Estimated by a model fitted to DFT

With ML-estimated HSE06, we obtain for Be on Mo's site next to interstitial S in 2H-MoS2 (space group P63/mmc) (remark: shallow levels aren't counted) a (−/2−) charge transition level above the VBM of 1.24 eV. With surrogate HSE06, we obtain for the tellurium-zirconium pair (Te$_{\mathrm{As}}$–Zr$_{\mathrm{In}}$) in CuAu-I ordered In$_{0.5}$Ga$_{0.5}$As (space group P$\bar{4}$m2, tetragonal) (ordered arrangement of the alloy atoms) a complex binding energy (energy released on pairing) for Te$_{\mathrm{As}}^{+}$ + Zr$_{\mathrm{In}}^{+}$ ⇌ (Te$_{\mathrm{As}}$–Zr$_{\mathrm{In}}$)$^{2+}$ of -0.35 eV. Calculations on interstitial C next to interstitial F in bixbyite In2O3 (space group Ia-3) with ML-estimated HSE06 yield a complex binding energy (energy released on pairing) for C$_{\mathrm{i}}^{2+}$ + F$_{\mathrm{i}}^{-}$ ⇌ (C$_{\mathrm{i}}$–F$_{\mathrm{i}}$)$^{+}$ of 1.22 eV. Calculations on the oxygen-tin pair (O$_{\mathrm{Si}}$–Sn$_{\mathrm{Si}}$) in zinc-blende Si$_{0.5}$Ge$_{0.5}$ (space group F$\bar{4}$3m, cubic) (ordered arrangement of the alloy atoms) with estimated HSE06 yield a complex binding energy (energy released on pairing) for O$_{\mathrm{Si}}^{2+}$ + Sn$_{\mathrm{Si}}^{0}$ ⇌ (O$_{\mathrm{Si}}$–Sn$_{\mathrm{Si}}$)$^{2+}$ of 0.22 eV. Calculations on Sb on Ga's site next to Sc on Ga's site in beta-Ga2O3 (space group C2/m) with surrogate HSE06 (remark: shallow levels aren't counted) yield a (2+/0) charge transition level below the CBM of 0.81 eV. With ML-estimated HSE06, we obtain for Na on Cd's site next to interstitial K in zinc-blende CdTe (space group F-43m) a complex binding energy (energy released on pairing) for Na$_{\mathrm{Cd}}^{-}$ + K$_{\mathrm{i}}^{+}$ ⇌ (Na$_{\mathrm{Cd}}$–K$_{\mathrm{i}}$)$^{0}$ of 0.47 eV. With ML-estimated HSE06, we obtain for Li on Al's site next to Sb on Al's site in wurtzite AlN (space group P63mc) a complex binding energy (energy released on pairing) for Fermi level at the conduction band minimum of 0 eV. With ML-predicted HSE06, we obtain for the phosphorus-magnesium pair (P$_{\mathrm{O}}$–Mg$_{\mathrm{i}}$) in cubic magnesium oxide (space group Fm$\bar{3}$m, cubic) a complex binding energy (energy released on pairing) for P$_{\mathrm{O}}^{-}$ + Mg$_{\mathrm{i}}^{2+}$ ⇌ (P$_{\mathrm{O}}$–Mg$_{\mathrm{i}}$)$^{+}$ of 1.8 eV. Calculations on the hydrogen-nickel pair (H$_{\mathrm{i}}$–Ni$_{\mathrm{i}}$) in m-hafnium oxide with ML-HSE06 yield a complex binding energy (energy released on pairing) for Fermi level at the host's own trapped hole's level of -1.24 eV. Calculations on Be on Zr's site next to In on Hf's site in HfZrO4 (space group Pc) (an ordered alloy) with surrogate HSE06 yield a complex binding energy (energy released on pairing) for Fermi level at the conduction band minimum of -0.05 eV. With ML-predicted HSE06, we obtain for Cl on O's site next to interstitial H in hexagonal La2O3 (space group P-3m1) (remark: shallow levels aren't counted) a (2+/0) charge transition level below the CBM of 2.06 eV. Calculations on hydrogen hopping between interstitial positions in fcc platinum (space group Fm$\bar{3}$m, cubic) with ML-estimated r2SCAN yield a migration barrier of 0.6 eV.